| Crystal | Symmetry | Method | Adsorption energy of H by RPBE [eV] |
|---|---|---|---|
| Ru₃TiHfPr(0001) | P3m1 | ML-RPBE | -0.6 |